Learned estimates of DFT results for materials that may not exist (not calculations)

Calculations on TiGa₂ in #63 with ML-r2SCAN-L yield an estimated electronic band gap of 0.00 eV.

With ML-r2SCAN with hybrid band edges, we obtain for amorphous Al0.8Er0.2O1.5 on InGaAs2 (remark: a learned potential made the glass; this method failed a lab check; 4f levels left out) a conduction band offset (Al₀.₈Er₀.₂O₁.₅ minus InGaAs₂) of 3.02 eV.

Calculations on amorphous S₄₉Ba₃₃Se₁₈ with ML-r2SCAN+rVV10 (remark: a learned potential made the glass) yield a gravimetric density of 4.46 g/cm3.

Calculations on PbAu₃O₆ in #148 (temperature: 300) with ML-r²SCAN yield a lattice contribution to the thermal conductivity at 300 K (directional average, single isotope per element, r2SCAN + BTE) of 2.24 W/m·K.

Calculations on amorphous Si₀.₆₅B₀.₃₅O₀.₈₅₆N₀.₆₄₆ with ML-r2SCAN+rVV10 (remark: a learned potential made the glass) yield a ΔE_form of -1.94 eV atom⁻¹.

With ML-r2SCAN with HSE06 band edges, we obtain for As on Ge's site in GeMoO5 in P21/c (remark: further charges may be stable) an acceptor ionization energy (-1/0) of 3.17 eV.

Calculations on the rhombohedral trifluoride-type AlF₃ (101̄0)–RuAl (110) interface with ML-r2SCAN+rVV10 with HSE06 band edges yield an n-type SBH of 2.58 eV.

Calculations on P_Si in Ca₄SiN₄ in #14 with ML-HSE (remark: further charges may be stable) yield a (0/+1) donor level above the valence band of 2.46 eV.

Calculations on HfN/Si (001) with ML-r²SCAN yield an interface energy per unit area of 1.36 J m-2.

Calculations on tetragonal MgF₂ (101) covered by orthorhombic Zr₂Se (010), fit 2 with ML-r2SCAN+rVV10 with HSE06 band edges (remark: this method failed a lab check) yield an n-type SBH of 2.24 eV.

With ML-r2SCAN+rVV10 with HSE06 band edges, we obtain for the GeO₂ (110) (rutile type)–Ca (111) interface an n-type SBH of 0.24 eV.

With ML-r2SCAN+U+rVV10 and HSE06, we obtain for CaMn₄PbF₁₂ in #1 an optical permittivity ε_opt of 2.43.

Calculations on the BaZr₀.₂₅Ge₀.₇₅O₃/Ba₀.₅Sr₀.₅ZrO₃ heterojunction, (001) orientation, at the in-plane lattice constant of LaScO₃ with an ML model of a dielectric-dependent hybrid with spin–orbit coupling (remark: this method failed a lab check) yield a conduction band step from BaZr₀.₂₅Ge₀.₇₅O₃ to Ba₀.₅Sr₀.₅ZrO₃ of 1.57 eV.

With ML-HSE06 with spin–orbit coupling, we obtain for the MgSe₀.₇₅Te₀.₂₅/Zn₀.₄₃₇₅Mg₀.₅₆₂₅Te heterojunction, (001) orientation, at the in-plane lattice constant of In₀.₅₆₂₅Al₀.₄₃₇₅P (remark: this method failed a lab check) a valence band step from Zn₀.₄₃₇₅Mg₀.₅₆₂₅Te to MgSe₀.₇₅Te₀.₂₅ of -0.94 eV.

With ML-r²SCAN, we obtain for Na6TeO6 in P42/mnm (remark: without LO-TO splitting) a maximum zone-center phonon frequency (no LO-TO splitting) of 684 cm^-1.

Calculations on amorphous Sb₄₇Ga₁₃S₄₀ with ML-r2SCAN+D3 (remark: a learned potential made the glass) yield an estimated energy gap excluding band tails of 1.27 eV.